{"compound": "Ba2CuMo2F14", "space_group": "C2/c, no. 15", "method": "ML-r2SCAN+U", "gap to the next-higher conduction band in the same spin channel [eV]": 0.01}
{"compound": "SrLi2Mn2RuF12", "space_group": "Cc, no. 9", "method": "ML-DFT-r2SCAN", "gap to the next-higher conduction band in the same spin channel [eV]": 0.01}
{"compound": "Ba2CuPaO6", "space_group": "I4/mmm", "method": "ML-DFT-r2SCAN", "gap to the next-higher conduction band in the same spin channel [eV]": 0.47}
{"compound": "LiUTe2", "space_group": "P63/mmc, no. 194", "method": "ML-r2SCAN+rVV10", "gap to the next-higher conduction band in the same spin channel [eV]": 0.16}
{"compound": "BeCr2TaO6", "space_group": "P1, no. 1", "method": "ML-r2SCAN+U", "gap to the next-higher conduction band in the same spin channel [eV]": 0.23}
{"compound": "Ge2CoF6", "space_group": "R3, no. 146", "method": "ML-r2SCAN+U", "gap to the next-higher conduction band in the same spin channel [eV]": 0.33}
{"compound": "Na2CrWN4", "space_group": "P1, no. 1", "method": "ML-DFT-r2SCAN", "gap to the next-higher conduction band in the same spin channel [eV]": 0.25}
{"compound": "BaMn3O6", "space_group": "R3", "method": "ML-r2SCAN+U", "gap to the next-higher conduction band in the same spin channel [eV]": 0.10}